All results below come from a machine-learned surrogate that estimates what the named method would give; none is a calculation or measurement. Some random noise has been added.

In the ML-predicted HSE06 description of Cu at an interstitial site and substitutional Ru on the La site side by side in hexagonal La2O3, the binding energy (separated minus paired, all defects neutral) is 2.40 eV.
The entry for an extra vanadium atom between lattice sites taken up by a vacancy left by a missing Si atom in Si (Fd-3m) records the ML-predicted HSE06 binding energy (neutral pair relative to its separate neutral parts, positive if bound) as 3.6 eV.
The entry for Bi(0001) on tungsten carbide-type TaN(10-10) with Cl at a coverage of 2.17 ML where the two meet (remark: this method has passed no lab check, and failed one on pairs that react) records the ML-predicted r2SCAN+rVV10 separation energy per unit area (after relaxation, impurity kept on the side that minimizes the energy) as 1.51 J/m².
In the case of the Ca(111)/TiN(110) (rock salt structure) junction incorporating 4.0 atoms of F per square nanometre (remark: this method has passed no lab check, and failed one on pairs that react), the work of separation (relaxed separated slabs minus the joined interface, per unit area, with the impurity on its preferred side) from ML-predicted r2SCAN+rVV10 is 2.4 J/m2.
Applied to an interface between amorphous HfO2 and Si(001) containing the B_i defect (remark: an idealized interface; a learned potential made the glass), ML-predicted r2SCAN gives the best-site segregation energy as -1.9 eV.
In this work, the segregation energy (dopant energy at the best interface site minus that inside the semiconductor) for Bi on the Ge sublattice at the interface that Ge(001) forms with HfSn (relaxed from COD 2310242) (remark: an idealized interface) at the ML-predicted r2SCAN level is -1.49 eV.
The minimum segregation energy (interface minus semiconductor interior, at the most favourable site) for an interstitial Pt atom sitting between the LaSi2 film and the SiGe(110) surface (remark: an idealized interface), according to ML-predicted r2SCAN, is -2.6 eV.
